Machine-learning estimates, not calculations

Formula	Method	Remark	Work of separation [J/m²]
ZnSe(100) (F-43m) covered by Re(0001) (P6_3/mmc)	ML-estimated r²SCAN+rVV10	this method failed a lab check: work of separation	2.02
Pm-3m LiTl(110) on R-3m Sb2Te3(0001)	ML-estimated r²SCAN+rVV10	this method failed a lab check: work of separation	0.66
Ni3N(11-21) (P6_322) covered by Co(10-10) (P6_3/mmc)	ML-estimated r²SCAN+rVV10	-	3.86
Ru(0001) (P6_3/mmc) covered by V6Si5(110) (Ibam)	ML-estimated r²SCAN+rVV10	-	5.14
Ba(110) on top of LaGaO3(100)	ML-estimated r²SCAN+rVV10	this method failed a lab check: a work of adhesion's change between two substrates	1.71
AgMg(110) on top of Ta3N5(011)	ML-estimated r²SCAN+rVV10	this method failed its lab check	1.13
GeTe(110) (Fm-3m) covered by InOF(101) (Fddd)	ML-estimated r²SCAN+rVV10	-	0.6
CsPbF3(110) (Pm-3m) covered by YSe(100) (Fm-3m)	ML-estimated r²SCAN+rVV10	this method failed a lab check: work of separation	0.9
Fm-3m DyH2(111) on P4/nmm AcOBr(001)	ML-estimated r²SCAN+rVV10	this method failed a lab check: work of separation	0.36
ThP(100) (Fm-3m) covered by TiAl3(001) (I4/mmm)	ML-estimated r²SCAN+rVV10	-	2.03
NaHF2(01-12) (R-3m) covered by W(100) (Im-3m)	ML-estimated r²SCAN+rVV10	this method failed a lab check: work of separation	0.79
Bi4Te3(10-14) (R-3m) covered by MgB4(100) (Pnma)	ML-estimated r²SCAN+rVV10	-	0.67
Fm-3m La(100) on I4/mcm CuAl2(101)	ML-estimated r²SCAN+rVV10	-	2.51
Pnma Ir2Si(001) on I4/mcm Zr2Si(101)	ML-estimated r²SCAN+rVV10	-	4.7
SrSe(100) (Fm-3m) covered by LiTl(110) (Pm-3m)	ML-estimated r²SCAN+rVV10	this method failed a lab check: work of separation	0.51
ZrTe3(001) (P2_1/m) covered by LaCu2(10-10) (P6/mmm)	ML-estimated r²SCAN+rVV10	-	1.77